Formula & Symmetry & Theory & Resistivity at 300 K [μΩ cm] \\
\hline
Am₃Mg₄In₃N₄ (americium magnesium indium nitride) & #166 & ML-DFT (PBEsol) & 54 \\
FeCoB₂ (iron cobalt boride) & #187 & ML-r2SCAN meta-GGA & 20.3 \\
ordered W₀.₂₅Mo₀.₇₅N & #8 & ML-r2SCAN meta-GGA & 28.8 \\
Nb7Ru & I4/mmm & ML-r2SCAN meta-GGA & 11.8 \\
ZrAg2Sb2 & P21/m & ML-DFT (PBEsol) & 46.1 \\
Hf-Ir-Pd compound Hf₂IrPd & #12 & ML-r2SCAN meta-GGA & 38.2 \\
Pr₃Ni₄Ge₄ (praseodymium nickel germanide) & #71 & ML-r2SCAN meta-GGA & 56 \\
Ni-Sn compound Ni₂Sn & #164 & ML-DFT (PBEsol) & 12.8 \\
MgCuC (magnesium copper carbide) & #194 & ML-DFT (PBEsol) & 9.2 \\
Y₂PtS (yttrium platinum sulfide) & #63 & ML-r2SCAN meta-GGA & 42.6 \\
Hf-Al-Fe-Sn compound Hf₄AlFe₈Sn₃ & #12 & ML-r2SCAN meta-GGA & 83 \\
Mn₃CrFe₆B₈Rh₂ & #8 & ML-r2SCAN meta-GGA & 65 \\